Machine-learning estimates, not calculations

Compound	Case	Theory	Migration barrier [eV]
monoclinic hafnium(IV) oxide	Fe hopping between interstitial positions, q = 0	surrogate r²SCAN	2.31